Values estimated by a neural network for possibly hypothetical materials (not simulated directly)

ML-r2SCAN+rVV10 with HSE06 band edges gives Rh on Cd's site in Cd7ZnTe8 [F-43m] (remark: further charges may be stable) a (+/0) CTL above the VBM of 0.26 eV.

ML-r2SCAN with HSE06 band edges gives tellurium at the oxygen position in beta-antimony trioxide (remark: further charges may be stable) a (+/0) CTL above the VBM of 0.94 eV.